Calculated results with some random noise added

According to approximate DFT-HSE06, B migration by the interstitial mechanism in BeO in P63mc (wurtzite, charge +3) (remark: r2SCAN's barrier changed by +0.32 eV from the smaller supercell to the larger, so it may not be converged in the cell's size) has a migration barrier (in all three dimensions) of 1.7 eV.
At the approximate DFT-r2SCAN level, He hopping between interstitial positions in zinc-blende InP in No. 216 (net charge 0) shows a migration barrier (in all three dimensions) of 1.26 eV.